Estimated by a model fitted to DFT

1. R-3m PtCoO2(01-12) on Pm-3m LaCd(110): ML-predicted r²SCAN+rVV10 work of separation 2.91 J/m²
2. Li(100) [Im-3m] on TbZn(110) [Pm-3m]: ML-predicted r²SCAN+rVV10 work of separation 1.5 J/m²
3. LaOS(201) [Cmce] on GaSb(100) [F-43m]: ML-predicted r²SCAN+rVV10 work of separation 0.99 J/m²
4. TmMg(100) [Pm-3m] on BeAl2O4(101) [Pnma]: ML-predicted r²SCAN+rVV10 (remark: this method failed a lab check: work of separation) work of separation 2 J/m²
5. F-43m AlSb(111)A on R-3c Fe2O3(0001): ML-predicted r²SCAN+rVV10 work of separation 2.16 J/m²
6. YCu5(10-10) [P6/mmm] on TaNi2(001) [I4/mmm]: ML-predicted r²SCAN+rVV10 work of separation 3.83 J/m²
7. I4/m Ba2CaWO6(001) on R-3m B(10-11): ML-predicted r²SCAN+rVV10 work of separation 2.4 J/m²
8. Cu(110) [Fm-3m] on MgB2(10-10) [P6/mmm]: ML-predicted r²SCAN+rVV10 work of separation 4.02 J/m²
9. Pmmn RuB2(110) on Pnma La2TiO5(100): ML-predicted r²SCAN+rVV10 (remark: this method failed a lab check: work of separation) work of separation 2.08 J/m²
10. GaN(11−20) with a Cr(110) overlayer: ML-predicted r²SCAN+rVV10 (remark: this method failed its lab check) work of separation 2.93 J/m²
11. Mg2Ge(111) [Fm-3m] on BeO(10-10) [P6_3mc]: ML-predicted r²SCAN+rVV10 work of separation 0.59 J/m²
12. P63/mmc Ti2GaN(10-10) on Cmce Ga(111): ML-predicted r²SCAN+rVV10 work of separation 1.92 J/m²
13. NbAs(101) [I4_1md] on NiAs(10-11) [P6_3/mmc]: ML-predicted r²SCAN+rVV10 work of separation 3.01 J/m²
14. Y2C(10-14) [R-3m] on BaTe(100) [Fm-3m]: ML-predicted r²SCAN+rVV10 (remark: this method failed a lab check: work of separation) work of separation 0.79 J/m²
15. NiSi2(110) with a Tl(0001) overlayer: ML-predicted r²SCAN+rVV10 (remark: this method has passed no lab check, and failed one on pairs that react) work of separation 1.22 J/m²
16. Li2O(111) with a Cu(111) overlayer: ML-predicted r²SCAN+rVV10 (remark: this method failed a lab check: a work of adhesion's change between two substrates) work of separation 0.63 J/m²
17. LaB6(111) [Pm-3m] on YAg(111) [Pm-3m]: ML-predicted r²SCAN+rVV10 work of separation 1.59 J/m²
18. NiB(010) [Cmcm] on MgRh2O4(100) [Fd-3m]: ML-predicted r²SCAN+rVV10 (remark: this method failed a lab check: work of separation) work of separation 2.62 J/m²
19. P63/mmc CuScO2(11-20) on Pm-3m CsCl(100): ML-predicted r²SCAN+rVV10 work of separation 0.64 J/m²
20. SrNbO3(010) [Pnma] on WN(10-10) [P-6m2]: ML-predicted r²SCAN+rVV10 work of separation 2.78 J/m²
21. V3Sb(110) [Pm-3n] on CdS(110) [F-43m]: ML-predicted r²SCAN+rVV10 (remark: this method failed a lab check: work of separation) work of separation 2.84 J/m²
22. Ti6Ge5(110) [Ibam] on PtIn2(111) [Fm-3m]: ML-predicted r²SCAN+rVV10 work of separation 1.84 J/m²
23. SnTe(100) [Fm-3m] on ZnP2(001) [P4_32_12]: ML-predicted r²SCAN+rVV10 work of separation 0.52 J/m²
24. Mo2C(010) [Pbcn] on FePt(001) [P4/mmm]: ML-predicted r²SCAN+rVV10 work of separation 4.67 J/m²